Surrogate-model predictions

We ran ML-estimated r2SCAN+rVV10 on orthorhombic Ag₂BaSnS₄ (100) deposited on rhombohedral CdCN₂ (01-12) and found that its ideal work of separation (W_sep) is 0.46 J/m^2.
We ran ML-estimated r2SCAN+rVV10 on L10 NbIr (110) deposited on fcc Ag (100) and found that its ideal work of separation (W_sep) is 3.03 J/m^2.
We ran ML-estimated r2SCAN+rVV10 on rock-salt NaI (110) deposited on orthorhombic BaB₂Se₆ (001) and found that its ideal work of separation (W_sep) is 0.26 J/m^2.
We ran ML-estimated r2SCAN+rVV10 on rock-salt LiI (111) deposited on cubic CuI (111)A and found that its ideal work of separation (W_sep) is 0.58 J/m^2.
When Pm-3m ScAl3(111) on F-43m NiMnSb(100) is calculated with ML-estimated r2SCAN+rVV10, the ideal work of separation (W_sep) is 2.94 J/m^2.
When orthorhombic HfSi₂ (001) deposited on tetragonal GeO₂ (100) is calculated with ML-estimated r2SCAN+rVV10 (remark: this method failed a lab check: work of separation), the ideal work of separation (W_sep) is 1.71 J/m^2.
When trigonal Mg₄Ta₂O₉ (0001) deposited on hexagonal BeO (0001)B is calculated with ML-estimated r2SCAN+rVV10, the ideal work of separation (W_sep) is 2.04 J/m^2.
We ran ML-estimated r2SCAN+rVV10 on cubic LaTe (100) deposited on orthorhombic YGe (111) and found that its ideal work of separation (W_sep) is 1.31 J/m^2.
We ran ML-estimated r2SCAN+rVV10 on C2/c Cu6Sn5(100) on Immm Ti3B4(001) and found that its ideal work of separation (W_sep) is 2.7 J/m^2.
When cubic Co₂MnSi (111) deposited on orthorhombic CaAg (111) is calculated with ML-estimated r2SCAN+rVV10, the ideal work of separation (W_sep) is 2.59 J/m^2.
We ran ML-estimated r2SCAN+rVV10 on α-Ti₂Se (110) deposited on hcp Tl (0001) and found that its ideal work of separation (W_sep) is 1.83 J/m^2.
We ran ML-estimated r2SCAN+rVV10 on orthorhombic AlInN₂ (010) [wurtzite (10-10)] deposited on perovskite YScO₃ (110) and found that its ideal work of separation (W_sep) is 1.67 J/m^2.